These calculated values have been blurred a little, so none is exact.

Density functional theory with approximate r2SCAN (VASP, relaxed) puts the E_seg (bulk → site) for Al-doped a-Ti0.50(Si,Ge)0.50/Si0.5Ge0.5 contact sample 2 (dopant on Si site 1, plane 5, coordination: 2 Ge + 2 Si) at -0.46 eV.
Density functional theory with approximate r2SCAN (VASP, relaxed) puts the E_seg (bulk → site) for Sb for Si in the film (site 4, with 7 Ti and 3 Si as neighbours) at a contact of amorphous Ti0.50Si0.50 on Si, sample 3 at 0.61 eV.
Checked the approximate r2SCAN (VASP, unrelaxed, k points: 2) E_seg (bulk → site) for the phosphorus dopant replacing silicon at site 3 of plane 2, next to 1 Ti, 2 Ge and 2 Si atoms, at the interface between Si0.5Ge0.5 and amorphous Ti0.62(Si,Ge)0.38 (sample 2) and got -0.25 eV.
The E_seg (bulk → site) that approximate r2SCAN (VASP, relaxed) assigns to sample 17 of silicon contacted by amorphous Ti0.50Si0.50 with the Si atom at site 4 of plane 2 (adjacent to 3 Ti and 3 Si) replaced by Sb is about -1.19 eV.
For sample 1 of silicon contacted by amorphous Co0.50Si0.50 with the Si atom at site 2 of plane 1 (adjacent to 3 Co and 4 Si) replaced by B, the E_seg (bulk → site) expected from approximate r2SCAN (Ansatz, unrelaxed) is about -0.5 eV.
Note on B-doped a-Ti0.33(Si,Ge)0.67/Si0.5Ge0.5 contact sample 2 (dopant on Si site 1, plane 1, coordination: 2 Ge + 2 Si): E_seg (bulk → site) with approximate HSE06 + spin-orbit coupling is -0.4 eV.
The value we adopt for the approximate HSE06 (VASP, unrelaxed, k points: 2, spin: True) E_seg (bulk → site) of the P-doped a-Co0.50Si0.50/Si contact (sample 2, dopant on Si site 1 in plane 2, with 4 Si neighbors) is -1.05 eV.
